Machine-learning estimates, not calculations

Formula; Space group; System; Theory; Result
2H-tungsten diselenide; -; Be–Li defect pair (Be_i–Li_W); surrogate hybrid DFT (HSE06); E_bind for neutral defects (energy cost of separating the pair) 3.57 eV
monoclinic hafnium oxide; -; Cu–F defect pair (Cu_i–F_O); ML-estimated hybrid DFT (HSE06); E_bind for n-type limit, EF = Ec (energy cost of separating the pair) 1.06 eV
3C-SiC; F-43m; As on Si's site next to Se on Si's site; ML-estimated hybrid DFT (HSE06); E_bind for As_Si^• + Se_Si^• + e⁻ -> (As_Si–Se_Si)^• (energy cost of separating the pair) -0.02 eV
sinoite (disilicon dinitride oxide); -; Cl–Ag defect pair (Cl_O–Ag_Si); estimated hybrid DFT (HSE06); E_bind for neutral defects (energy cost of separating the pair) 6.06 eV